Estimates from a network trained on simulations for real and hypothetical materials (not first-principles results).

1. a-SiO2/a-HfO2 (oxide layer: 50% Al + 50% Yb): ML-r2SCAN (remark: a learned potential made the glass; this method failed a lab check; the HfO2 is largely crystalline) gate threshold voltage shift -0.084 V
2. amorphous SiO2/HfO2 interface with 3.6×10¹⁴ cations per cm² (50% Gd, 50% Yb) added as an oxide layer: ML-r2SCAN (remark: a learned potential made the glass; this method failed a lab check; the HfO2 is largely crystalline) gate threshold voltage shift -0.374 V
3. Cs2Hg2TeS2(104) surface [No. 38]: ML-r2SCAN+rVV10 surface energy per unit area 0.27 J m⁻²
4. Cr3Ni3B8MoPtO24 [P-1]: ML-r2SCAN+U estimated Eg 1.13 eV
5. Dy2PtO4 [No. 55]: ML-r2SCAN mean κ_lat at 300 K with no phonon–isotope scattering (r2SCAN phonon BTE) 10.8 W/m-K
6. Al0.6875Ga0.3125P0.25Sb0.75/InAs heterojunction, coherently strained to (001)-oriented In0.25Al0.75Sb: ML-HSE06+SOC (remark: this method failed a lab check) band offset CBM(InAs) − CBM(Al0.6875Ga0.3125P0.25Sb0.75) -1.02 eV
7. NaTaO3 [No. 161], Na diffusion via vacancies, ion charge: 1, path: the easiest: ML-r2SCAN on a learned potential's paths migration energy ΔEm 1.61 eV
8. GaAl7N8 [No. 8]: ML-r2SCAN average linear thermal expansivity at T = 300 K 3.1 ppm/°C
9. F-43m GaP(110) on Fd-3m ZnAl2O4(110): ML-r2SCAN+rVV10 (remark: this method failed a lab check) work of separation per unit area 1.32 J m⁻²
10. I4/mmm Ca2ZnN2(001) on P63/m Ba4Ta2O9(0001): ML-r2SCAN+rVV10 (remark: this method failed a lab check) work of separation per unit area 0.68 J m⁻²
11. F-43m BeS(110) on P-62m CaAgAs(0001), fit 2: ML-r2SCAN+rVV10 (remark: this method failed a lab check) work of separation per unit area 0.46 J m⁻²
12. Ce6Er2Zr4Ga9Sn3 [No. 38]: ML-r2SCAN G 50 GPa